# Neural-network predictions for real and hypothetical materials (not calculations)

Within ML-DFT-r2SCAN, monoclinic CrTlGeTe3 (P2_1/m) is found to have an estimated bandgap energy of 0.15 eV.
Within ML-DFT-r2SCAN, Co2Si on AlGaAs2(001) is found to have an areal energy density of the interface of 1.67 J/m2.
a-Zn–Se–S (5 at.% Zn, 66 at.% Se and 29 at.% S) was studied in ML-r2SCAN with HSE06's shift (remark: a learned potential made the glass; this method failed a lab check), where its estimated Tauc gap equals 1.59 eV.
Within ML-DFT-r2SCAN, triclinic UAu2Tl2Te4 (P-1) is found to have a bulk modulus of 24.3 GPa.
a-Al-Y-O-N (cation ratio Al:Y = 64:36, N/(N+O) = 0.12) was studied in ML-r2SCAN+rVV10 (remark: a learned potential made the glass), where its formation energy E_f equals -3.20 eV/atom.
Within ML-r2SCAN+rVV10 with HSE06 band edges, monolayer palladium disulfide contacted by rhodium(100) (remark: this method failed a lab check) is found to have an n-type Schottky barrier height of 0.78 eV.
orthorhombic Mg2ThGe3C6 (Cmmm) was studied in ML-DFT-r2SCAN, where its bulk modulus equals 123 GPa.
Sb3Pd in contact with alumina was studied in ML-DFT-r2SCAN (remark: a learned potential made the glass), where its work per unit area to separate the interface without relaxation equals 0.19 J/m2.
orthorhombic NiZnGeO4 (Imma) was studied in ML-r2SCAN+U (remark: without LO-TO splitting), where its maximum zone-center phonon frequency (no LO-TO splitting) equals 721 cm^-1.
Within ML-HSE06 with spin–orbit coupling, the interface of CdSTe (Te content 37.5%) with AlGaP (Al content 56.25%), (110) orientation, at the in-plane lattice constant of GaAs0.1875Sb0.8125 (remark: this method failed a lab check) is found to have a conduction-band edge of the second layer above that of the first layer of 0.16 eV.
orthorhombic NiPd9Hf2 (Pccm) was studied in ML-DFT-r2SCAN, where its estimated bandgap energy equals 0.00 eV.
orthorhombic In3Zn2Mg2 (Cmmm) was studied in ML-DFT-r2SCAN, where its bulk modulus equals 50.8 GPa.